# Machine-learning estimates for known or invented materials (not first-principles results)

When Mg (0001)/1L α-In2Se3 (tetrahedral In down) is calculated with ML-r²SCAN+rVV10, the unrelaxed work of separation W_sep is 1.00 J m⁻².
When Ni (111)/1L BiOCl is calculated with ML-r²SCAN+rVV10, the unrelaxed work of separation W_sep is 0.51 J m⁻².
We ran ML-r²SCAN+rVV10 on monolayer PtTe2 on PdTe2 and found that its unrelaxed work of separation W_sep is 0.43 J m⁻².
We ran ML-r²SCAN+rVV10 on NbC (100)/1L ZrNCl and found that its unrelaxed work of separation W_sep is 0.64 J m⁻².
When Mg (0001)/1L Bi2Se3 is calculated with ML-r²SCAN+rVV10, the unrelaxed work of separation W_sep is 2.07 J m⁻².
We ran ML-r²SCAN+rVV10 on monolayer MoSSe (Se side down) on Td-MoTe2 and found that its unrelaxed work of separation W_sep is 0.27 J m⁻².
When Ti3C2Cl2/1L InSe is calculated with ML-r²SCAN+rVV10, the unrelaxed work of separation W_sep is 0.22 J m⁻².
We ran ML-r²SCAN+rVV10 on W (111)/1L MoSe2 and found that its unrelaxed work of separation W_sep is 1.73 J m⁻².